# Predictions of a model fitted to DFT

We ran ML-PBEsol on monoclinic Be₂Zn₂Pt₅Au (Pm) and found that its bulk resistivity at room temperature is 6.4 uOhm cm.

When cubic Mg₃Sb₇ (Im-3m) is calculated with ML-PBEsol with spin–orbit coupling, the bulk resistivity at room temperature is 55 uOhm cm.

We ran ML-r2SCAN on AgPd (Cmcm) and found that its bulk resistivity at room temperature is 3.76 uOhm cm.

We ran ML-r2SCAN on rhombohedral Zr₄CN₃ (R-3m) and found that its bulk resistivity at room temperature is 16.2 uOhm cm.